# Properties predicted by machine learning (not simulated directly)

Calculations on Ga5Co2Rh5 in Pm-3m with ML-PBEsol yield a bulk resistivity at room temperature of 9.5 micro-ohm cm.